According to ML-r²SCAN, CdCr (space group Pm3̄m) has an estimated E_gap of 0.00 eV.
At the ML-HSE06 with spin-orbit coupling level, Ge4TeSeS2 (space group R3) shows an estimated E_gap of 1.06 eV.
According to ML-r2SCAN+rVV10, InHfWOx glass (In:Hf:W = 53:36:11) (remark: a learned potential made the glass) has a formation energy per atom of -2.58 eV atom⁻¹.
According to ML-r²SCAN, a dilute Mn solute in W (space group Fd3̄m) has an impurity solution energy relative to its pure element of 0.67 eV.
At the ML-HSE06 level, the Cd(S) defect in As₂CdS₈Zn₄ (space group P6₃mc) (remark: further charges may be stable) shows a (−1/0) charge transition level above the VBM of 2.34 eV.
At the ML-r²SCAN level, Se in Ag at 750 K shows a ΔG_seg at grain boundaries of -0.31 eV.
According to ML-r2SCAN+rVV10 on a learned potential's paths, Ag diffusion via vacancies in C₁₄H₁₄AgN₅O₃ (space group P2/c) (ion charge: 1, path: the easiest) has a diffusion barrier of 1.70 eV.
According to ML-r2SCAN with HSE06 band edges, the Liᵢ defect in O₆Se₂Ti (space group P2₁/c) (in the growth environment that most promotes this defect) (remark: further charges may be stable) has a formation energy for EF in the middle of the band gap of -0.06 eV.
At the ML-DD-RSH-CAM level, Eu on Cd's site in Cu2CdGeSe4 (space group I-42m) (remark: further charges may be stable) shows a (0/+1) charge transition level above the VBM of 0.44 eV.
At the ML-r²SCAN level, the (001) face of O₂Ti (space group P2₁/c) shows an ionization potential (IP) of 7.82 eV.
At the ML-r²SCAN level, CGe₂RhY (space group P4/nmm) shows a bulk modulus B0 of 144 GPa.
According to ML-r²SCAN, Sr8Bi3PSe2 (space group P21/m) has a shear modulus G of 17.8 GPa.
At the ML-r2SCAN+U level, CoCs₆F₈ (space group R3̄m) shows an electron effective mass of 2.04 m₀.
According to ML-HSE06, BaCr4O8 (space group I4/m) has an estimated E_gap of 0.00 eV.
According to ML-r2SCAN+rVV10, the (100) surface of BiAlSe (space group Pnma) has a surface energy σ of 0.30 J/m^2.
At the ML-PBE0 level, KLi2TlSe4O14 (space group Cc) shows an estimated E_gap of 5.73 eV.